- CaHfO3/La0.5Y0.5ScO3 on K0.5Ag0.5TaO3(001): an ML model of a dielectric-dependent hybrid + spin-orbit coupling (remark: this method failed a lab check) conduction band offset (second layer relative to the first layer) 0.17 eV
- BaCa15Si6Au2 in I4/mcm, tetragonal: ML-PBEsol K_0 38.1 GPa
- MgZn2S3 in Imm2, orthorhombic, S_Zn: ML-r²SCAN with HSE06 band edges (remark: further charges may be stable) (0/1-) charge transition level above the VBM 2.04 eV
- amorphous Al76Ti15Si9 oxide: ML-r²SCAN with HSE06's shift (remark: a learned potential made the glass; this method failed a lab check) estimated Tauc optical gap 4.36 eV
- SrYIn3O7 in Cmm2: ML-r2SCAN estimated E_gap 2.21 eV
- β-Al0.75In0.5Ga0.75O3/β-Al0.75In0.25GaO3 (substrate: β-Al0.5In0.5GaO3(−201)): an ML model of a dielectric-dependent hybrid + spin-orbit coupling (remark: this method failed a lab check) conduction band offset (second layer relative to the first layer) 0.17 eV
- SrAl2SnS6 in C2/c, monoclinic: ML-r²SCAN+rVV10 hole effective mass 1.34 m0
- BaAu2P4(001) covered by PtSi(011): ML-r²SCAN+rVV10 (remark: this method failed a lab check) ideal work of separation 1.74 J/m²
- CaBi2SiO6 in P21/c, Li on Ca's site: ML-HSE06 (remark: further charges may be stable) (0/1-) charge transition level above the VBM 0.43 eV
- Y8In3Ga2Ir7 in R-3, rhombohedral: ML-r2SCAN estimated E_gap 0.00 eV
- AgGe2(110) surface in Pnnm, orthorhombic: ML-RPBE E_vac − E_F 4.13 eV
- Si(110) with a HfIr3 overlayer, with interfacial Ag: ML-r²SCAN with HSE06 band edges (remark: this method failed a lab check) electron Schottky barrier 0.57 eV
- amorphous Ni55Zn36Nb9 oxide: ML-r²SCAN+rVV10 (remark: a learned potential made the glass) formation energy E_f -1.68 eV atom⁻¹
- HfPb2S6 in P-31m, trigonal: ML-HSE06+D3 estimated E_gap 1.03 eV
- ScMnN2 in P4/mmm, neutral N vacancy, N-rich: ML-r2SCAN defect formation energy 1.01 eV
- Cs4Ba6Sr6Ca3Bi14 in P-1, triclinic: ML-r²SCAN+rVV10 ΔE_f -1.02 eV atom⁻¹